Estimates for ideal, clean interfaces

Q: What does surrogate r²SCAN+rVV10 give for Ir3Ge7(100) (Im-3m) on a Pt(100) (Fm-3m) substrate?
A: The work of separation is 4 J/m².

Q: What does surrogate r²SCAN+rVV10 give for PdGe(111) (Pnma) on a Pd2Ge(10-10) (P-62m) substrate?
A: The work of separation is 2.9 J/m².

Task: estimate the surrogate r²SCAN+rVV10 result for CdP2(100) (Pna21) on a Sr2Si(001) (Pnma) substrate.
Answer: work of separation 1.1 J/m²

Task: estimate the surrogate r²SCAN+rVV10 result for Cmcm VB(001) on Fd-3m PrMg2(111).
Answer: work of separation 3.1 J/m²

Task: estimate the surrogate r²SCAN+rVV10 result for HfS2(0001) (P-3m1) on an As2Te3(001) (C2/m) substrate.
Answer: work of separation 0.3 J/m²

Q: What does surrogate r²SCAN+rVV10 give for Ta5Si3(110) (I4/mcm) on an Ag3PS4(010) (Pmn21) substrate (remark: this method failed a lab check: work of separation)?
A: The work of separation is 2.9 J/m².

Q: What does surrogate r²SCAN+rVV10 give for BaAg2(011) (Imma) on a Ca4As2O(001) (I4/mmm) substrate (remark: this method failed a lab check: work of separation)?
A: The work of separation is 0.8 J/m².

Q: What does surrogate r²SCAN+rVV10 give for FePt(001) (P4/mmm) on a RuS2(100) (Pa-3) substrate (remark: this method failed a lab check: work of separation)?
A: The work of separation is 2.7 J/m².

Task: estimate the surrogate r²SCAN+rVV10 result for Pt(111) on TiSi2(111) (C54 structure) (remark: this method has passed no lab check, and failed one on pairs that react).
Answer: work of separation 4.1 J/m²

Q: What does surrogate r²SCAN+rVV10 give for VP(10-10) (P63/mmc) on a ThIr5(0001) (P6/mmm) substrate?
A: The work of separation is 4.3 J/m².

Q: What does surrogate r²SCAN+rVV10 give for Mg(0001) (P63/mmc) on a ZrMo2(111) (Fd-3m) substrate?
A: The work of separation is 3.3 J/m².

Q: What does surrogate r²SCAN+rVV10 give for CdS(110) (F-43m) on a SrCl2(110) (Fm-3m) substrate?
A: The work of separation is 0.4 J/m².

Task: estimate the surrogate r²SCAN+rVV10 result for AuZn(110) (Pm-3m) on a Sc2Si2O7(110) (C2/m) substrate (remark: this method failed a lab check: work of separation).
Answer: work of separation 0.7 J/m²

Task: estimate the surrogate r²SCAN+rVV10 result for ErAs(100) (Fm-3m) on a RuAl(110) (Pm-3m) substrate.
Answer: work of separation 2.4 J/m²

Task: estimate the surrogate r²SCAN+rVV10 result for MgBr2(0001) (P-3m1) on an AgGaS2(110) (I-42d) substrate.
Answer: work of separation 0.2 J/m²

Task: estimate the surrogate r²SCAN+rVV10 result for Fm-3m RbBr(100) on P212121 ZnO2H2(101).
Answer: work of separation 0.3 J/m²

Q: What does surrogate r²SCAN+rVV10 give for Ni3Se2(01-12) (R32) on a TiSi2(010) (Cmcm) substrate?
A: The work of separation is 2.2 J/m².

Q: What does surrogate r²SCAN+rVV10 give for Fm-3m NdS(100) on Fd-3m SrPd2(111)?
A: The work of separation is 1.3 J/m².

Q: What does surrogate r²SCAN+rVV10 give for TmAu(100) (Pm-3m) on a Ti4O5(100) (I4/m) substrate?
A: The work of separation is 2.7 J/m².

Q: What does surrogate r²SCAN+rVV10 give for Ni(111)/Sr-ended SrZrO3(101) (remark: this method failed a lab check: a work of adhesion's change between two substrates)?
A: The work of separation is 1.4 J/m².

Q: What does surrogate r²SCAN+rVV10 give for Pt2Si(101) (I4/mmm) on a V3Sn(100) (Pm-3n) substrate?
A: The work of separation is 3.4 J/m².

Q: What does surrogate r²SCAN+rVV10 give for TiSi2(010) (Fddd) on a MgAg(110) (Pm-3m) substrate?
A: The work of separation is 1.9 J/m².

Q: What does surrogate r²SCAN+rVV10 give for Pm-3m TbMg(110) on Pm-3n V3Si(110)?
A: The work of separation is 2.9 J/m².

Q: What does surrogate r²SCAN+rVV10 give for Ni3Sn4(001) (C2/m) on a NbIr3(100) (Pm-3m) substrate?
A: The work of separation is 3.9 J/m².